At the ML-HSEsol level, AgGaSi2Se6 (space group Cc) (remark: without LO-TO splitting) shows a highest optical phonon frequency at Γ of 475 cm⁻¹.
According to ML-r²SCAN+U+rVV10, Cs4Cr2FeCl12 (space group P6_3/m) (remark: without LO-TO splitting) has a highest optical phonon frequency at Γ of 351 cm⁻¹.
According to ML-r²SCAN+U, La7YbCu6TeO21 (space group P1) (remark: without LO-TO splitting) has a highest optical phonon frequency at Γ of 662 cm⁻¹.
At the ML-r²SCAN+rVV10 level, FrNa2NbS4 (space group I-42m) (remark: without LO-TO splitting) shows a highest optical phonon frequency at Γ of 420 cm⁻¹.
According to ML-r²SCAN+rVV10, PaCl4 (space group I41/amd) (remark: without LO-TO splitting) has a highest optical phonon frequency at Γ of 306 cm⁻¹.
According to ML-DFT-r2SCAN, Y2AlSi2BiPt4 (space group Pmm2) (remark: without LO-TO splitting) has a highest optical phonon frequency at Γ of 407 cm⁻¹.
According to ML-r²SCAN+rVV10, TaTiSiO2F9 (space group P1) (remark: without LO-TO splitting) has a highest optical phonon frequency at Γ of 1120 cm⁻¹.
According to ML-r²SCANh, Ca4NiO5 (space group I4) (remark: without LO-TO splitting) has a highest optical phonon frequency at Γ of 471 cm⁻¹.
At the ML-r²SCANh level, Cu2AsO4 (space group P-1) (remark: without LO-TO splitting) shows a highest optical phonon frequency at Γ of 863 cm⁻¹.
According to ML-DFT-r2SCAN, Zn2AuAlTe4 (space group I-42m) (remark: without LO-TO splitting) has a highest optical phonon frequency at Γ of 302 cm⁻¹.
According to ML-DFT-r2SCAN, YBO2S (space group Cmc2_1) (remark: without LO-TO splitting) has a highest optical phonon frequency at Γ of 1533 cm⁻¹.
According to ML-r²SCAN+rVV10, Rb3AgF4 (space group Pmn2_1) (remark: without LO-TO splitting) has a highest optical phonon frequency at Γ of 324 cm⁻¹.
According to ML-r²SCAN+rVV10, RbLuHgTe3 (space group Cmcm) (remark: without LO-TO splitting) has a highest optical phonon frequency at Γ of 154 cm⁻¹.
At the ML-r²SCAN+rVV10 level, YAsS4 (space group P-1) (remark: without LO-TO splitting) shows a highest optical phonon frequency at Γ of 456 cm⁻¹.
According to ML-DFT-r2SCAN, Ni2TaSi (space group Pmc2_1) (remark: without LO-TO splitting) has a highest optical phonon frequency at Γ of 403 cm⁻¹.
At the ML-r²SCAN+U level, RbCr4O8 (space group I4/m) (remark: without LO-TO splitting) shows a highest optical phonon frequency at Γ of 719 cm⁻¹.
At the ML-HSEsol level, Cu2InBS4 (space group I-4) (remark: without LO-TO splitting) shows a highest optical phonon frequency at Γ of 614 cm⁻¹.
At the ML-r²SCAN+rVV10 level, Fr2Rb4Al3Cu3P6 (space group Ibam) (remark: without LO-TO splitting) shows a highest optical phonon frequency at Γ of 429 cm⁻¹.
At the ML-r²SCANh level, CaZnGa4Ge2N8 (space group Pm) (remark: without LO-TO splitting) shows a highest optical phonon frequency at Γ of 790 cm⁻¹.
At the ML-DFT-r2SCAN level, BaZnSi (space group P63/mmc) (remark: without LO-TO splitting) shows a highest optical phonon frequency at Γ of 255 cm⁻¹.
According to ML-r²SCAN+U, Pb7Ru4O13 (space group P2_1/c) (remark: without LO-TO splitting) has a highest optical phonon frequency at Γ of 663 cm⁻¹.
According to ML-r²SCAN+rVV10, Cu3Ga4O9 (space group Cmm2) (remark: without LO-TO splitting) has a highest optical phonon frequency at Γ of 759 cm⁻¹.
At the ML-DFT-r2SCAN level, CdIn2GeO6 (space group R3) (remark: without LO-TO splitting) shows a highest optical phonon frequency at Γ of 655 cm⁻¹.
According to ML-HSEsol, SiCaS4 (space group P2_1/c) (remark: without LO-TO splitting) has a highest optical phonon frequency at Γ of 655 cm⁻¹.